Properties predicted by machine learning for materials that may not exist (not first-principles results)

| formula | space group | method | states at Fermi level [per eV per atom] |
|---|---|---|---|
| intermetallic Ni3Cu | Pmmm | ML-r2SCAN | 0.9 |
| intermetallic Ni2CoIr2 | C2/m | ML-r2SCAN+rVV10 | 1.0 |
| VMnCoTl | F-43m | ML-r2SCAN | 0.6 |
| niobium gold nitride Nb3AuN2 | P63/mmc | ML-r2SCAN | 0.39 |